crystal; functional; remark; result
amorphous SiO₂/HfO₂ gate stack with 3.6×10¹⁴ cations/cm² in its PaO_x dipole layer; ML-r2SCAN; "a learned potential made the glass; this method failed a lab check; the HfO2 is largely crystalline"; ΔVT -0.213 V
Bi₃Pd/a-ZrO₂ interface; ML-r2SCAN; "a learned potential made the glass; this method failed a lab check"; metal gate effective work function 4.35 eV